Estimates for ideal, clean interfaces

ML-predicted r2SCAN+rVV10 gives the BaS3(100)/KAuO2(011) interface a work of separation W_sep of 0.8 J m-2. ML-predicted r2SCAN+rVV10 predicts that Pnma ZrPtGe(100) on I4/mcm Cr5B3(112) has a work of separation W_sep of 4.23 J m-2. ML-predicted r2SCAN+rVV10 gives R-3c Ni3C(11-23) on Fm-3m Ir(111) a work of separation W_sep of 4.76 J m-2. ML-predicted r2SCAN+rVV10 predicts that I-42d ZnSnSb2(110) on P-31m SrSb2O6(10-11) has a work of separation W_sep of 0.83 J m-2. ML-predicted r2SCAN+rVV10 predicts that Pnma TiB(001) on Pm-3m BaSnO3(110) (remark: this method failed a lab check: work of separation) has a work of separation W_sep of 3.67 J m-2. ML-predicted r2SCAN+rVV10 gives the Cu3VSe4(100)/cubic PbTiO3(100) interface a work of separation W_sep of 0.97 J m-2. ML-predicted r2SCAN+rVV10 gives the LiPb(11-20)/Ba2ZnSb2(010) interface (remark: this method failed a lab check: work of separation) a work of separation W_sep of 0.63 J m-2. ML-predicted r2SCAN+rVV10 predicts that the YB12(111)/cubic BN(111)B interface (remark: this method failed a lab check: work of separation) has a work of separation W_sep of 4.52 J m-2.